Machine-learning estimates for possibly hypothetical materials:

Within an ML model of a dielectric-dependent hybrid + SOC, the β-Al1.25In0.25Ga0.5O3/β-AlxIn1−xGaO3 (x = 0.75) heterojunction, (−201) orientation, at the in-plane lattice constant of β-In0.25Ga1.75O3 (remark: this method failed a lab check) is found to have a ΔE_c (second layer relative to the first layer) of -0.23 eV.

MgMo2O7 (space group P21) was studied in ML-r2SCAN (remark: without LO-TO splitting), where its top zone-centre optical mode equals 1016 cm^-1.

Within ML-r2SCAN, a Pd3B contact on In2AsP(001) is found to have an interfacial energy of 0.32 J m⁻².

Within ML-r2SCAN, silicon monoselenide(001) surface (space group C2/m) is found to have an E_surf of 0.03 J m⁻².